Approximate values: calculated results with some random noise added.

For Si_i diffusion in bixbyite Y2O3 (No. 206, neutral), we find the approximate r²SCAN ΔEm for 3D migration to be about 1.7 eV.
Question: For vacancy-assisted diffusion of substitutional Mg on Ti sites in rutile TiO2 (No. 136, -6 charge state) (remark: 1 of the search's elastic bands or relaxations gave no result, which could hide a lower path; The guest and the vacancy have formal charges of one sign, so they may repel, and be kept together only by the definition), what is the ΔEm for 3D migration in approximate r²SCAN? Answer: 1.4 eV.
At the approximate HSE level, the (0 0 1) in-plane migration barrier for Ge_i diffusion in wurtzite AlN (No. 186, +4 charge state) (remark: In r2SCAN a form with the displaced host atom further from the guest, or the host further rearranged, lies up to 0.5 eV below the lowest compact form) is 2.2 eV.
In approximate HSE, the migration energy (Em) parallel to [0 1 0] associated with Cl_i diffusion in β-Ga2O3 (No. 12, +1 charge state) is 0.93 eV.
Method: approximate r²SCAN; property: ΔEm for 3D migration; structure: O_i diffusion in bcc Nb (No. 229); value: 0.9 eV.
Based on approximate r²SCAN, the migration energy (Em) parallel to [0 0 1] for interstitial vanadium diffusion in corundum Al2O3 (No. 167, +2 charge state, unpaired electrons: 3) is estimated at about 3.5 eV.
The approximate r²SCAN prediction for the ΔEm for 3D migration of vacancy-assisted diffusion of substitutional Se on S sites in zincblende ZnS (No. 216, +2 charge state) is about 1.79 eV.
For the (0 0 1) in-plane migration barrier for O migration by the interstitial mechanism in SiC (P63mc, 4H, charge 0), the approximate HSE value is 3.59 eV.
With approximate HSE, the ΔEm for 3D migration for vacancy-assisted diffusion of substitutional Y on B sites in zincblende BAs (No. 216, -3 charge state) (remark: In r2SCAN the search met a form with two or more host atoms on other elements' sites, 1.8 eV under the path's top) is about 3.5 eV.
Applied to Na migration by the interstitial mechanism in MgO (Fm-3m, rock-salt, charge +1), approximate HSE gives the ΔEm for 3D migration as 0.7 eV.
The migration energy (Em) parallel to [0 0 1] obtained with approximate HSE for C_i diffusion in rutile GeO2 (No. 136, +4 charge state) is 0.8 eV.
For vanadium migration by the interstitial mechanism in HfSiO4 (I41/amd, zircon-type, charge +2, unpaired electrons: 3), the migration energy (Em) parallel to [0 0 1] at the approximate HSE level of theory is 1.1 eV.
Using approximate r²SCAN, we find that the (0 0 1) in-plane migration barrier for Au_i diffusion in hexagonal La2O3 (No. 164, -1 charge state) (remark: In r2SCAN a form with the displaced host atom further from the guest, or the host further rearranged, lies up to 0.2 eV below the lowest compact form) is about 1.07 eV.
The approximate HSE data give the ΔEm for 3D migration for Be migration by the vacancy mechanism in ZnSe (F-43m, zinc-blende, on Zn's site, paired with a vacancy of Zn, charge -2) as about 2.00 eV.
